Estimated by a model fitted to DFT

| compound | space group | case | functional | result |
|---|---|---|---|---|
| 4H-SiC | P63mc | Ga on Si's site next to Te on C's site | ML-estimated HSE06 | binding energy (positive if they attract) (Fermi level at the conduction band's bottom) 0.39 eV |
| ferroelectric orthorhombic HfO2 | - | complex of a C-for-O substitution and vanadium in an interstitial position | ML-HSE06 | binding energy (positive if they attract) (C_O(+1) + vanadium_i(+2) → C_O–vanadium_i(+3)) 1.24 eV |
| α-Al2O3 | - | Fe_Al-C_i pair | ML-predicted HSE06 | binding energy (positive if they attract) (Fermi level at the valence band's top) -1.52 eV |
| wurtzite AlN | P63mc | As on N's site next to As on N's site | ML-HSE06 | binding energy (positive if they attract) (As_N(+1) + As_N(+1) → As_N–As_N(+2)) 1.31 eV |